A fitted model's guesses for real and hypothetical materials (not simulated directly)

Calculations on Sr₂RuSb₂ (space group C2/m) with ML-r²SCAN yield a plasma frequency ω_p of 2.0 eV. With ML-r²SCAN, we obtain for TiRu₆Ga₅ (space group Cmmm) a plasma frequency ω_p of 4.8 eV. Calculations on Hf3Nb3Zn4Ga11Mo3 (space group P63/mmc) with ML-r²SCAN yield a plasma frequency ω_p of 2.2 eV. With ML-r²SCAN, we obtain for SrAg₂SbAs (space group P4/nmm) a plasma frequency ω_p of 4.2 eV. With ML-r²SCAN, we obtain for Ca₂Pt₄InSn₃ (space group P-4m2) a plasma frequency ω_p of 4.7 eV. With ML-r²SCAN, we obtain for Na4GaRhO6 (space group C2) a plasma frequency ω_p of 0.5 eV. Calculations on Zr₂Ti₃VRe₃Ir₁₅ (space group Pnc2) with ML-r²SCAN yield a plasma frequency ω_p of 3.1 eV. With ML-r²SCAN, we obtain for La₂Sc₂₀Ir₃Se₁₉ (space group P2₁/c) a ħω_p (r²SCAN) of 1.4 eV. Calculations on Mn2PtAu4 (space group C2/m) with ML-r²SCAN yield a plasma frequency ω_p of 4.9 eV. With ML-r²SCAN, we obtain for Ca₂Pt₃AuGe₄ (space group P-4m2) a plasma frequency ω_p of 4.9 eV. With ML-r²SCAN, we obtain for AlNiIn (space group P-62m) a plasma frequency ω_p of 5.4 eV. With ML-r²SCAN, we obtain for Mg₁₃V₄Zn₂Cr₂Ir (space group Cmmm) a plasma frequency ω_p of 2.3 eV. Calculations on Y3Mg3PtSi2 (space group P-62m) with ML-r²SCAN yield a plasma frequency ω_p of 2.5 eV. With ML-r2SCAN+U, we obtain for Cu₄MnBr₆F (space group F-43m) a plasma frequency ω_p of 1.0 eV. Calculations on Co₂Ni₂Be (space group I4/mmm) with ML-r²SCAN yield a plasma frequency ω_p of 6.2 eV. Calculations on CeNiPdAs2 (space group I-4m2) with ML-r²SCAN yield a plasma frequency ω_p of 2.9 eV. Calculations on MgAuGa₂ (space group P-3m1) with ML-r²SCAN yield a plasma frequency ω_p of 6.9 eV. With ML-r²SCAN, we obtain for ordered Mg₀.₈₇₅Zn₀.₁₂₅CoN (space group P-4m2) a plasma frequency ω_p of 2.0 eV. Calculations on TaNbCrFe (space group F-43m) with ML-r²SCAN yield a plasma frequency ω_p of 4.2 eV. Calculations on Ag₃Zn₇Al (space group P3m1) with ML-r²SCAN yield a plasma frequency ω_p of 6.5 eV. With ML-r²SCAN, we obtain for Zr₃Zn₂Ag (space group P4/mmm) a plasma frequency ω_p of 3.3 eV. Calculations on Y₅OSe₅ (space group P6₃/mmc) with ML-r2SCAN+rVV10 yield a plasma frequency ω_p of 2.2 eV. Calculations on Sc₃Au₂Zn₉ (space group Immm) with ML-r²SCAN yield a plasma frequency ω_p of 4.0 eV. Calculations on Ba2SbCdO6 (space group Fm-3m) with ML-r²SCAN yield a plasma frequency ω_p of 2.0 eV.